1. Ge(001) contacted by ZrIr₂: ML-r2SCAN with HSE06 band edges (remark: this method failed a lab check) Schottky barrier height for electrons 0.43 eV
2. barium orthothiophosphate [P3̄m1, no. 164], (101̄1) facet, from the bulk band edges: ML-r2SCAN+rVV10 ionisation energy 5.30 eV
3. Zn0.0625Cd0.9375Se/In0.5Al0.5As0.6875Sb0.3125 on In0.125Al0.875As(001): ML-HSE06+SOC (remark: this method failed a lab check) Ec(second layer) - Ec(first layer) 0.79 eV
4. GeSi2S6 [C2/c]: ML-DFT (r2SCAN) static dielectric constant ε0 7.9